These calculated values have been blurred a little, so none is exact

approximate HSE06 gives a single O vacancy directly beside a single Ba atom replacing Hf in monoclinic HfO2 a complex binding energy, Ba_Hf(-2) + v_O(+1) → Ba_Hf–v_O(-1) of 2.02 eV.
approximate HSE06 predicts that substitutional F on the N site in the first coordination shell of substitutional F on the N site in wurtzite GaN has an energy of the +2/0 transition above the valence band top of 2.67 eV.
approximate r2SCAN gives interstitial Be atoms [+2] in zinc-blende InP a migration barrier (in all three dimensions) of 0.77 eV.
approximate HSE06 gives the nearest-neighbour pair of Zn occupying one Ga site and the Mg_Ga substitutional defect in beta-Ga2O3 in C2/m (remark: the host may rearrange around Mg_Ga–Zn_Ga(+1)) a transition level for +1/0 relative to the VBM of 0.73 eV.
approximate HSE06 predicts that the Ca_Zr-Sc_Zr complex in monoclinic ZrO2 in P21/c (remark: the host may rearrange around Ca_Zr–Sc_Zr(0); the host may rearrange around Ca_Zr(0); the host may rearrange around Sc_Zr(+1)) has a Fermi-level-dependent binding energy at the host's own trapped hole's level of 0.61 eV.
approximate HSE06 gives a nearest-neighbor pair of a Mg_Si substitution and a Be_Si substitution in 4H-SiC in P63mc a reaction energy gain for Be_Si(0) + Mg_Si(0) → Be_Si–Mg_Si(0) of 1.29 eV.
approximate HSE06 gives tungsten substituting for hafnium paired with a V_Hf vacancy in HfZrO4 in Pc (an ordered alloy) (remark: the host may rearrange around W_Hf–v_Hf(+1); W_Hf–v_Hf can rearrange into a lower defect; a level of W_Hf–v_Hf may be missing) a +1/-2 level, VBM-referenced of 1.66 eV.
approximate HSE06 predicts that the first-neighbour pair formed by a single N interstitial and the C interstitial in Si-I (remark: at or just beyond a band edge in HSE06) has a E(+1/0) − E_VBM of 0.09 eV.
approximate HSE06 predicts that a magnesium vacancy beside scandium substituting for magnesium in rock-salt MgO has a transition level above valence band (+1/0) of 0.7 eV.
approximate HSE06 gives the nearest-neighbour configuration of the N_O substitutional defect and N occupying one O site in α-Al2O3 (remark: N_O–N_O(+4) may not be converged; the host may rearrange around N_O–N_O(+3); the host may rearrange around N_O–N_O(+4)) a transition level above valence band (+4/+3) of -0.11 eV.
approximate HSE06 gives Ti substituting for In beside Hf on the In site in bixbyite In2O3 a binding energy (positive if they attract) (Hf_In(+1) + Ti_In(+1) → Hf_In–Ti_In(+2)) of -0.46 eV.
approximate HSE06 gives Ge at a site normally held by Si and Sn on the Si sublattice side by side in alpha-quartz SiO2 in P3221 a ε(0/-1) above the valence band maximum of 5.57 eV.
approximate HSE06 predicts that a nearest-neighbor pair of hafnium in place of one aluminum atom and substitutional boron on the aluminum sublattice in wurtzite AlN in P63mc has a binding energy (positive if they attract) (B_Al(+1) + Hf_Al(+1) → B_Al–Hf_Al(+2)) of -0.24 eV.
approximate HSE06 gives B on N's site next to a vacancy of N in bulk hexagonal BN (remark: B_N–v_N(-1) has rearranged away from the named sites) a transition level below conduction band (0/-1) of 1.48 eV.
approximate HSE06 predicts that diffusing Sn interstitials carrying total charge 0 in SiGe (ordered zinc-blende) has a migration barrier (in all three dimensions) of 1.07 eV.
approximate r2SCAN gives interstitially diffusing Sb, q = +1 in ZnSe in F-43m (zinc-blende) an energy barrier for diffusion (excluding formation) (in all three dimensions) of 0.64 eV.